Machine-learning estimates, not calculations

Q: What does ML-predicted HSE06 give for the -4 state of Ge on the Sn site paired with a Sn vacancy in SnO2 (rutile)?
A: The migration barrier is 2.28 eV.

Task: estimate the estimated HSE06 result for Ta on the B sublattice directly beside C substituting for B in BN (F-43m).
Answer: pair binding energy for a Fermi level at mid-gap -0.72 eV

Q: What does ML-predicted HSE06 give for the nearest-neighbour configuration of the O-on-Al substitution and the La monovacancy in rhombohedral LaAlO3 (R-3c) (remark: shallow levels aren't counted)?
A: The position of the -4/-5 level above the VBM is 4.67 eV.

Q: What does estimated HSE06 give for sodium substituting for zirconium beside manganese substituting for zirconium in monoclinic ZrO2?
A: The fixed-charge binding energy (q = -1) is 0.69 eV.

Task: estimate the surrogate HSE06 result for silver on the cadmium site paired with a bromine atom occupying a tellurium site in zinc-blende CdTe.
Answer: charge-neutral pair binding energy 1.9 eV

Q: What does ML-predicted HSE06 give for an oxygen interstitial beside an aluminum atom occupying a silicon site in β-Si3N4 (remark: shallow levels aren't counted)?
A: The location of ε(+1/0) above the valence band edge is 0.15 eV.

Q: What does ML-estimated HSE06 give for a single Co interstitial as a nearest neighbour of the As_C substitutional defect in diamond (C)?
A: The binding energy when E_F lies at the valence band's top is -1.46 eV.

Q: What does ML-estimated r2SCAN give for interstitial Ta atoms in the +1 charge state in Al2O3 (θ-phase)?
A: The migration barrier is 0.97 eV.

Q: What does ML-predicted HSE06 give for an extra, interstitial Fe atom next to a Si_i interstitial in diamond cubic Si (Fd-3m) (remark: shallow levels aren't counted)?
A: The transition level above valence band (0/-1) is 1.1 eV.

Task: estimate the ML-estimated HSE06 result for the first-neighbour pair formed by one S atom in place of a host Si atom and substitutional O on the Si site in 4H-SiC (P63mc).
Answer: pair binding energy for a Fermi level at mid-gap 1.2 eV

Q: What does surrogate HSE06 give for the Sn-on-Si substitution in the first coordination shell of Sn on the Si sublattice in quartz (SiO2) (P3221)?
A: The binding energy in the neutral charge state is -0.15 eV.

Q: What does ML-estimated HSE06 give for gallium in place of one antimony atom paired with a Sc_Ga substitution in zinc-blende GaSb?
A: The binding energy at E_F = the valence band's top is 0.34 eV.

Q: What does ML-estimated HSE06 give for the Lu-on-Sc substitution and the Sc vacancy on neighbouring sites in cubic Sc2O3 (Ia-3) (remark: shallow levels aren't counted)?
A: The E_C − ε(0/-3) is 3.9 eV.

Task: estimate the ML-predicted HSE06 result for the C_Ga substitutional defect directly beside interstitial Cl in beta-Ga2O3 (C2/m) (remark: shallow levels aren't counted).
Answer: transition level above valence band (+2/+1) 2.19 eV

Q: What does ML-predicted HSE06 give for P at a site normally held by As next to H at an interstitial site in zinc-blende AlAs (remark: shallow levels aren't counted)?
A: The transition level below conduction band (+1/-1) is 1.01 eV.

Task: estimate the estimated HSE06 result for the nearest-neighbour configuration of interstitial F and La at a site normally held by Mo in bulk 2H-MoS2 (remark: shallow levels aren't counted).
Answer: 0/-1 ionization level above the VBM 0.46 eV